Estimates from a network trained on simulations for known or invented materials:

* ScOBr (P21/c): ML-r2SCAN F_vib including zero-point energy at 1000 K -309 meV per atom
* MnTiO₄ (#26): ML-r2SCAN+U F_vib including zero-point energy at 1000 K -157 meV per atom